Estimated by a model fitted to DFT

When P6₃/mmc Be(10-10)/Pbam Bi₂Al₄O₉(100) is calculated with ML-predicted r2SCAN+rVV10 (remark: this method failed a lab check: work of separation), the work of separation W_sep is 0.94 J/m2.

When R-3m MgAl₂Se₄(0001)/Fm-3m CaF₂(111) is calculated with ML-predicted r2SCAN+rVV10, the work of separation W_sep is 0.32 J/m2.

We ran ML-predicted r2SCAN+rVV10 on Pbam Ru₅Si₃(010)/R-3m Sb(01-15) and found that its work of separation W_sep is 2.25 J/m2.

When P-3m1 Zr₅Te₆(11-20)/Pm-3m BaNbO₃(110) is calculated with ML-predicted r2SCAN+rVV10, the work of separation W_sep is 1.39 J/m2.

We ran ML-predicted r2SCAN+rVV10 on P6₃/mmc Ti₃Al(0001)/R-3m SrCN₂(01-12) (remark: this method failed a lab check: work of separation) and found that its work of separation W_sep is 1.3 J/m2.

When P-3m1 SrMg2Sb2(0001) on F-43m InSb(111)A is calculated with ML-predicted r2SCAN+rVV10, the work of separation W_sep is 0.88 J/m2.

We ran ML-predicted r2SCAN+rVV10 on P6/mmm BaAg5(10-10) on P-62m TaN(11-20) and found that its work of separation W_sep is 1.82 J/m2.

When Fm-3m ZrB₁₂(111)/Pnma GdAlO₃(110) is calculated with ML-predicted r2SCAN+rVV10 (remark: this method failed a lab check: work of separation), the work of separation W_sep is 2.08 J/m2.